Estimated by a model fitted to DFT

ML-predicted r2SCAN run on AlN (P63mc), Pd(i), q = +1, wurtzite finished: migration barrier = 0.92 eV
ML-predicted HSE06 run on β-Si3N4, Fe at a site normally held by Si with interstitial Li as its nearest neighbour (remark: shallow levels aren't counted) finished: transition level above valence band (+1/0) = 0.44 eV
estimated HSE06 run on monoclinic HfO2 (P21/c), nearest-neighbor pair of a lithium atom at an interstitial site and sodium on the hafnium site (remark: shallow levels aren't counted) finished: E(+2/+1) − E_VBM = 0.31 eV
ML-predicted HSE06 run on monoclinic ZrO2 (P21/c), 1NN complex of Zn occupying one Zr site with a vacant Zr site finished: pair binding energy (Zn_Zr(-2) + v_Zr(0) → Zn_Zr–v_Zr(-2)) = 0.74 eV
ML-HSE06 run on wurtzite GaN, Te-on-N substitution and the S-on-N substitution on neighbouring sites finished: binding energy with pair and constituents neutral = -0.39 eV
ML-predicted HSE06 run on alpha-quartz SiO2, one Cu atom in an interstitial position paired with substitutional Sc on the Si site at nearest-neighbour distance finished: binding energy (Fermi level at mid-gap) = 1.56 eV
estimated HSE06 run on fluorite CaF2, Al on Ca's site next to interstitial N finished: binding energy (positive if they attract) (Fermi level at mid-gap) = 1.52 eV
ML-estimated HSE06 run on zinc-blende ZnSe, N substituting for Se in the first coordination shell of a single Ni interstitial finished: fixed-charge binding energy (q = 0) = 0.86 eV
ML-estimated r2SCAN run on La2O3 (P-3m1), +1 state of the Sc interstitial, hexagonal finished: kinetic barrier to long-range diffusion = 1.34 eV
ML-estimated HSE06 run on BN (F-43m), one Be atom in place of a host B atom paired with an interstitial Ni atom at nearest-neighbour distance finished: complex binding energy with E_F at the conduction band's bottom = 0.07 eV
ML-estimated HSE06 run on HfZrO4 (Pc), Cd substituting for Zr next to Mg on the Zr site, an ordered alloy finished: binding energy (positive if they attract) (Cd_Zr(-2) + Mg_Zr(-2) → Cd_Zr–Mg_Zr(-4)) = -0.48 eV
ML-HSE06 run on bixbyite In2O3 (Ia-3), arsenic replacing an oxygen atom next to yttrium on the indium site finished: binding energy (positive if they attract) (As_O(+3) + Y_In(0) → As_O–Y_In(+3)) = 0.17 eV
ML-predicted HSE06 run on Si-I, nearest-neighbour configuration of an interstitial Cu atom and the N_i defect (remark: shallow levels aren't counted) finished: ε(+2/+1) measured down from the conduction band edge = 1.13 eV
ML-estimated HSE06 run on germanium, Ta atom occupying a Ge site beside S in place of one Ge atom finished: defect-pair binding energy for S_Ge(0) + Ta_Ge(+1) → S_Ge–Ta_Ge(+1) = 1.02 eV
surrogate HSE06 run on alpha-Al2O3 (R-3c), C-on-Al substitution next to the Li-on-Al substitution finished: energy released by the reaction C_Al(0) + Li_Al(-2) → C_Al–Li_Al(-2) = 0.59 eV
ML-estimated HSE06 run on 4H-SiC, As in place of one C atom paired with an extra, interstitial C atom finished: binding energy with the Fermi level at the valence band's top = -0.77 eV